- TaIr$_3$ (110) (Pm-3m)/YCuO$_2$ (10-10) (P6$_3$/mmc): ML-r2SCAN+rVV10 with HSE06 band edges (remark: this method failed a lab check) electron barrier 1.92 eV
- Ba$_3$CrO$_9$Re$_2$ (C2/m): ML-r2SCAN+U (remark: without LO-TO splitting) highest zone-center phonon 775 cm-1
- AgScP2Se6 (P-31c), Sb on Se's site, in the growth that favours it most: ML-r2SCAN+rVV10 with HSE06 band edges (remark: further charges may be stable) formation energy with Fermi level in mid gap 1.72 eV
- amorphous Al$_2$O$_3$–TiLu interface: ML-r²SCAN (remark: a learned potential made the glass; this method failed a lab check) effective work function 3.39 eV
- amorphous BWON (26.8 at.% B, 12.1 at.% W, 30.6 at.% O and 30.6 at.% N): ML-r2SCAN with HSE06's shift (remark: a learned potential made the glass; this method failed a lab check) estimated Tauc gap 3.38 eV
- AlNiO$_4$Sc (Imma): ML-r2SCAN+U and HSE06 electronic permittivity 3.72
- Fe$_4$Hf$_3$In$_3$Pd$_9$Pt$_3$ (C2): ML-r²SCAN resistivity at 300 K 35.8 μΩ cm
- AsBeGeP (C222): ML-r²SCAN electronic permittivity by r2SCAN 10.5
- NASICON-type As$_3$Hf$_2$NaO$_{12}$, Al dopant on a Hf site: ML-HSE (remark: further charges may be stable) transition level above valence band (0/-1) 0.91 eV
- AgCuGeSSe$_2$ (C2), Si dopant on a Se site, in the growth that favours it most: ML-r2SCAN+rVV10 with HSE06 band edges (remark: further charges may be stable) formation energy with Fermi level in mid gap 2.65 eV
- As$_6$Ni$_8$P$_2$Sr$_3$Zr$_4$ (R3m): ML-HSE estimated band gap 0.00 eV
- Ag2Zn3F8 (C2/m), interstitial H, in the growth that favours it most: ML-r2SCAN with HSE06 band edges (remark: further charges may be stable) formation energy with Fermi level in mid gap 1.03 eV
- P$_2$Se$_6$Sn (R3): ML-r2SCAN+rVV10 mean lattice thermal conductivity with one isotope of each element at 300 K by the Boltzmann equation in r2SCAN 2.62 W/(m K)
- As$_2$CdSr$_2$ (Pnma): ML-r²SCAN electronic permittivity by r2SCAN 9.3
- amorphous SiO$_2$–Al$_3$Ca interface: ML-r²SCAN (remark: a learned potential made the glass; this method failed a lab check) effective work function 3.13 eV
- amorphous hafnium tantalum barium oxide (Ta/(Hf+Ta+Ba) = 0.23, Ba/(Hf+Ta+Ba) = 0.2): ML-r2SCAN+rVV10 (remark: a learned potential made the glass) Young's modulus 99 GPa